Machine-learning estimates, not calculations

According to estimated HSE06, the Be-Li pair (Be_{Ge}–Li_{i}) in rutile GeO2 (remark: shallow levels aren't counted) has an E(−/0) - E_VBM of 0.82 eV.
According to ML-HSE06, K on C's site next to Mg on Si's site in 4H-SiC (space group P63mc) has an association energy ((K_{C}-Mg_{Si})^0 from K_{C}^+ + Mg_{Si}^-, positive = bound) of 3.13 eV.
According to surrogate HSE06, the F-Ga pair (F_{O}–Ga_{O}) in baddeleyite (ZrO2) (remark: shallow levels aren't counted) has an E(−/0) - E_VBM of 3.87 eV.
At the ML-estimated HSE06 level, the Ga-Na pair (Ga_{Al}–Na_{La}) in rhombohedral LaAlO3 (remark: shallow levels aren't counted) shows an E(2−/−) - E_VBM of 0.59 eV.
According to ML-predicted HSE06, the Cl-Ge pair (Cl_{O}–Ge_{La}) in A-La2O3 has an association energy ((Cl_{O}-Ge_{La})^2+ from Cl_{O}^+ + Ge_{La}^+, positive = bound) of 0.89 eV.
According to ML-estimated HSE06, the Mg-O pair (Mg_{Ca}–O_{i}) in alpha-CaF2 (remark: shallow levels aren't counted) has an E(−/0) - E_VBM of 4.16 eV.
At the ML-estimated HSE06 level, Na on Hf's site next to Ta on Hf's site in monoclinic HfO2 (space group P21/c) shows an association energy ((Na_{Hf}-Ta_{Hf})^+ from Na_{Hf}^0 + Ta_{Hf}^+, positive = bound) of 0.18 eV.
According to ML-HSE06, the Fe-H pair (Fe_{i}–H_{i}) in Si has an association energy ((Fe_{i}-H_{i})^+ from Fe_{i}^0 + H_{i}^+, positive = bound) of 0.71 eV.
According to ML-estimated HSE06, the Fe-Cr pair (Fe_{In}–Cr_{i}) in CuAu-I ordered In0.5Ga0.5As (space group P-4m2, tetragonal) (ordered alloy structure) has an association energy ((Fe_{In}-Cr_{i})^+ from Fe_{In}^0 + Cr_{i}^+, positive = bound) of 0.8 eV.
According to estimated HSE06, Ga on Al's site next to Mo on Al's site in alpha-Al2O3 (space group R-3c) (remark: shallow levels aren't counted) has an E(2−/−) - E_VBM of 7.37 eV.
According to ML-HSE06, H on C's site next to interstitial Mn in C (space group Fd-3m) has an association energy ((H_{C}-Mn_{i})^2+ from H_{C}^- + Mn_{i}^2+ + h⁺, positive = bound) of 5.39 eV.
According to estimated HSE06, Ge on Ga's site next to interstitial Fe in wurtzite GaN (space group P63mc) (remark: shallow levels aren't counted) has an E(+/2+) - E_VBM of 2.11 eV.
At the surrogate HSE06 level, the Sn-F pair (Sn_{Ga}–F_{i}) in GaSb shows an association energy ((Sn_{Ga}-F_{i})^0 from Sn_{Ga}^+ + F_{i}^-, positive = bound) of 0.31 eV.
At the ML-HSE06 level, the Mo-P pair (Mo_{Sc}–P_{Sc}) in C-type Sc2O3 (remark: shallow levels aren't counted) shows an E(2−/−) - E_VBM of 4.77 eV.
At the ML-predicted HSE06 level, the Fe-Ti pair (Fe_{Zr}–Ti_{Hf}) in ordered Hf0.5Zr0.5O2 (space group Pc, monoclinic) (ordered alloy structure) shows an association energy (EF at midgap, positive = bound) of 0.12 eV.
According to surrogate r2SCAN, the Mo–vacancy pair moving on the In sublattice in InP (neutral charge state) has a migration barrier of 2.09 eV.